Surrogate-model predictions

Y$_2$BiO$_2$(101)/NbTe$_2$(10$\bar{1}$) interface by ML-estimated r²SCAN+rVV10 => work per unit area to separate the interface into two free surfaces 1 J/m²
Mg(0001)/NiB(010) interface by ML-estimated r²SCAN+rVV10 => work per unit area to separate the interface into two free surfaces 2.51 J/m²
Ba$_2$PCl(0001)/trigonal SiO$_2$(10$\bar{1}$0) interface by ML-estimated r²SCAN+rVV10 => work per unit area to separate the interface into two free surfaces 1.5 J/m²
Pd$_2$Si(0001)/Ba$_3$P$_4$(110) interface by ML-estimated r²SCAN+rVV10 (remark: this method failed a lab check: work of separation) => work per unit area to separate the interface into two free surfaces 1.42 J/m²
ScRh$_3$(111)/Hf(10$\bar{1}$1) interface by ML-estimated r²SCAN+rVV10 => work per unit area to separate the interface into two free surfaces 4.84 J/m²
Pmmn Cu3Al(100) on R-3 MgTiO3(0001) by ML-estimated r²SCAN+rVV10 (remark: this method failed a lab check: work of separation) => work per unit area to separate the interface into two free surfaces 0.91 J/m²
RuGa$_2$(111)/ThCu$_2$P$_2$(10$\bar{1}$1) interface by ML-estimated r²SCAN+rVV10 => work per unit area to separate the interface into two free surfaces 1.55 J/m²
YSe(100)/Nd$_2$O$_2$Se(01$\bar{1}$1) interface by ML-estimated r²SCAN+rVV10 (remark: this method failed a lab check: work of separation) => work per unit area to separate the interface into two free surfaces 1.06 J/m²